Estimates, from a fitted model

For each compound: ML-estimated static dielectric constant ε(0); ML-estimated bandgap [electron volts]
Co2H10C12N2O11, 4.28, 2.84
ytterbium rhodium oxide YbRhO3, 16.4, 1.72
thulium silver selenide TmAgSe2, 15.4, 1.78
sodium vanadium zinc oxide Na2V4ZnO12, 8.5, 2.62
ytterbium scandium oxide YbScO3, 23.1, 4.30
Ba2Yb0.6In0.4NbMo0.02O6.06, 36.0, 3.40
praseodymium manganese cobalt oxide Pr2MnCoO6, 18.1, 1.22
nickel rhenium gadolinium oxide Ni5Re2Gd2O15, 14.2, 1.80